Properties predicted by machine learning for real and hypothetical materials.

According to ML-r2SCAN meta-GGA, Be5Au/Si(110), with Te segregation has an interface energy of 1.1 J/m². At the ML model of a dielectric-dependent hybrid + spin-orbit coupling level, the junction between Y0.5Bi0.5Ga0.25Lu0.75O3 and AgTa0.5Sb0.5O3 grown on SrGeO3(001) (remark: this method failed a lab check) shows an electron barrier from the first layer into the second of -1.2 eV. At the ML-r2SCAN with HSE06 band edges level, an O dopant on a Sb site (O_Sb) in orthorhombic ZnSb in Pbca (remark: further charges may be stable) shows a transition level above valence band (0/-1) of 0.0 eV. At the ML-r2SCAN+rVV10 on a learned potential's paths level, Ba vacancy hopping in monoclinic Ga2Ba3As4 in C2/c (ion charge: 2, path: the easiest) shows a migration barrier of 0.9 eV. At the ML-r2SCAN+U and HSE06 level, cubic UScF6 in Fm-3m shows an electronic permittivity of 2.2. At the ML-r2SCAN+rVV10 level, the MoS2 monolayer/Cd(0001) interface shows a unrelaxed work of separation of 0.5 J/m². According to ML-r2SCAN meta-GGA, a crystalline TiZr electrode on a-HfSiO4 (remark: a learned potential made the glass; this method failed a lab check) has an effective work function of 3.9 eV. At the ML-r2SCAN meta-GGA level, Sr2Al2O5 in Pbam shows a bulk modulus of 132 GPa. At the ML-r2SCAN meta-GGA level, a neutral vacancy on the Ni sublattice (V_Ni) in monoclinic ordered NiSn0.75Si0.25 in P21/m (Ni-rich) shows a formation energy of 1.0 eV. At the ML-r2SCAN with HSE06 band edges level, a C dopant on a P site (C_P) in hexagonal Sr3BO3P in P63/mmc (remark: further charges may be stable) shows a transition level above valence band (+1/0) of 1.0 eV. According to ML-r2SCAN+U, tetragonal Ni3Zn4Mg24GeO32 in I4/mmm (at 300 K) has an isotopically pure lattice thermal conductivity of 16 W/(m K). At the ML-HSE06 hybrid DFT level, rhombohedral AgLaPoS in R-3m shows an estimated band gap of 1.9 eV.